Provenance: each value below was estimated by a machine-learned model emulating the named method, and none was calculated or measured. Some random noise has been added.

In the case of the Cr (110)/Si$_2$N$_2$O (110) interface after the addition of B at a coverage of 0.58 ML (remark: this method failed its lab check), the relaxed work of adhesion from estimated r2SCAN+rVV10 is 2.29 J/m2.
The estimated r2SCAN number for the segregation energy (best interface site versus semiconductor bulk, negative values favour pile-up) of an interstitial Nb atom at an interface site in the Mo$_3$Ge/Si (110) stack (remark: an idealized interface) is about -2.68 eV.
Question: For the Pd (111)-on-Y$_2$SiO$_5$ (001) interface carrying O at 1/4 monolayer coverage (remark: not checked against measurements), what is the work of separation after relaxation in estimated r2SCAN? Answer: 0.79 J/m2.
Modelling the Bi_Si substitutional defect at an interface site in the NiGe/SiGe (001) stack (remark: an idealized interface) with estimated r2SCAN, one finds that the minimum segregation energy (interface minus semiconductor interior, at the most favourable site) is -1.0 eV.
Applied to Mn_{i}-P_{Ge} in α-germanium, estimated HSE06 gives the complex binding energy (> 0 is attractive) for neutral defects as 1.1 eV.
